{"compound": "β-TeO₃ (011̄2) on hexagonal MoSe₂ (0001)", "method": "ML-r²SCAN+rVV10", "remark": "this method failed a lab check", "work of separation [J/m²]": 0.6}
{"compound": "amorphous 65SiO₂·35TiO₂", "method": "ML-r2SCAN", "remark": "a learned potential made the glass", "estimated gap with tail states [eV]": 3.4}
{"compound": "BiInO₃", "space_group": "R3c, no. 161", "method": "ML-r2SCAN", "estimated band gap [eV]": 3.5}
{"compound": "AlInO₆Te", "space_group": "P312, no. 149", "system": "antisite aluminum on the indium sublattice (Al_In), optimal growth conditions for forming the defect", "method": "ML-r²SCAN with HSE06 band edges", "remark": "further charges may be stable", "formation energy with Fermi level in mid gap [eV]": 0.9}
{"compound": "As₂PSb₃Y₆", "space_group": "C2/m, no. 12", "method": "ML-r²SCAN+rVV10", "shear modulus [GPa]": 48}
{"compound": "Ge₆N₁₁Sm₃", "space_group": "P4bm, no. 100", "method": "ML-r2SCAN", "electronic permittivity": 5.5}
{"compound": "tetragonal TaTe₄ (100) on cubic CoGa (110)", "method": "ML-r²SCAN+rVV10", "remark": "this method failed a lab check", "work of separation [J/m²]": 1.2}
{"compound": "Fm-3m NaBr(110) on P42/m PdS(101)", "method": "ML-r²SCAN+rVV10 with HSE06 band edges", "valence offset (film less substrate) [eV]": -1.7}